Approximate values: calculated results with some random noise added.

The approximate r2SCAN+rVV10 work of separation for α-Zn2SiO4 (11-20) on rhombohedral MgTiO3 (10-14) is 1.65 J/m².
With the approximate PBE0 functional, the transition level below conduction band (0/-1) for the (C_{O} + Hf_{In}) complex in bixbyite indium oxide (Ia-3, cubic) (remark: at or just beyond a band edge in HSE06) works out to 0.2 eV.
With the approximate HSE06 + spin-orbit coupling functional, the electron barrier from the first layer into the second for a Ge/In0.125Ga0.875As0.5625P0.4375 heterostructure (substrate: Ge(110)) (remark: this method failed a lab check: barrier for electrons) works out to about 0.34 eV.
System: diffusion of the Y_{Ti}-V_{Ti} complex in rutile titanium dioxide (5- charge state) (remark: The guest and the vacancy have formal charges of one sign, so they may repel, and be kept together only by the definition); functional: approximate DFT (r2SCAN); top of the highest hop in which the guest moves: about 1.6 eV.
In this work, the segregation energy per defect for a Σ3(112) GB in Mo with S segregated to the large-volume substitutional site in a 2-fold supercell at the approximate DFT (r2SCAN) level is -0.91 eV.
Density functional theory with approximate hybrid DFT (HSE06) puts the top of the highest hop in which the guest moves for diffusion of the N_{O}-V_{O} complex in bixbyite indium oxide (1+ charge state) at 1.35 eV.
The approximate r2SCAN+rVV10 with HSE06 band edges prediction for the electron barrier from the lower sheet into the upper of the 2D heterostructure MoxW1−xS2 (x = 0.5)/WSe2 is -0.6 eV.
According to approximate hybrid DFT (HSE06), the binding energy (positive if they attract) (Si_Al(+1) + v_Al(-1) → Si_Al–v_Al(0)) for the (Si_{Al} + V_{Al}) complex in θ-alumina (remark: the host may rearrange around Si_Al–v_Al(0)) equals 0.45 eV.
What does approximate hybrid DFT (HSE06) give for the segregation energy (from the interior of In0.5Ga0.5As) of H as an interstitial at the interface of In0.5Ga0.5As on InP(001) (1.43×10¹⁴ per cm²)? about 0.1 eV.
We report the approximate hybrid DFT (HSE06) migration barrier (in all three dimensions) for Al migration by the vacancy mechanism in Sc2O3 (Ia-3, bixbyite, on Sc's site, paired with a vacancy of Sc, charge -3) as about 2.6 eV.
